Machine-learning estimates for materials that may not exist (not first-principles results):

ML-r2SCAN, quasi-harmonic to first order run on orthorhombic TaCoAs in Pnma, #62 finished: mean linear thermal expansion at 300 K by r2SCAN = 9.0 10⁻⁶/K
ML-r2SCAN, quasi-harmonic to first order run on rhombohedral SmAlVAuO5 in R3m, #160 finished: mean linear thermal expansion at 300 K by r2SCAN = 6.6 10⁻⁶/K
ML-r2SCAN, quasi-harmonic to first order run on monoclinic YMnFeO4 in C2/m, #12 finished: mean linear thermal expansion at 300 K by r2SCAN = 7.2 10⁻⁶/K
ML-r2SCAN, quasi-harmonic to first order run on rhombohedral Sc4TiTe8 in R-3m, #166 finished: mean linear thermal expansion at 300 K by r2SCAN = 16.5 10⁻⁶/K